These calculated values have been blurred a little, so none is exact

The silicon-silicon pair (Si_Hf–Si_Hf) in polar orthorhombic hafnium(IV) oxide (Pca2_1, No. 29) was studied in approximate HSE, where its transition level below conduction band (0/-2) equals 1.52 eV.